{"compound": "Mo3WRe5", "space_group": "Imm2", "method": "ML-DFT-PBEsol", "shear modulus [GPa]": 137}